Predictions of a model fitted to DFT for known or invented materials (not first-principles results):

With ML-PBE0, we obtain for F7LaRa2 (Immm) an estimated band-gap energy of 9.26 eV.